Estimates, from a fitted model

Each compound, then its ML-estimated effective electron mass [m₀]
Mg3Sb1.99S0.01, 0.272
CBr3, 1.43
Zn0.98Cd0.02Se, 0.142
Cd2Si, 0.155
SeO, 0.68
In5NaSe8, 0.170
K5NF2, 0.434
Cd1.45In0.946Sc0.154Sn0.45O4, 0.218
Cd1.15In1.7Sn0.1125Ti0.0375O4, 0.227
Rb0.1K0.9Cl, 0.486
Cd1.15In1.7Sn0.15O3.6F0.4 (Fd-3m), 0.243
Sc2Se3, 0.52
Cd1.15In0.68Sc1.02Sn0.15O4, 0.324
Al2Sr2Se5, 0.332
Hg1.7Cd2.3Se4, 0.053
BaSb4 (P21/c), 0.287
Ni0.95Mg0.2In1.7Sn0.15O4, 0.283
Sc4NbClO8, 2.93
Ca11Be4N10, 0.440
Be3ZnKSb3, 0.370
Rb3Zn2Br7, 0.379
Hf0.06Zr0.97Se2, 0.53
VCl, 2.43
K3FeSb2O8, 1.08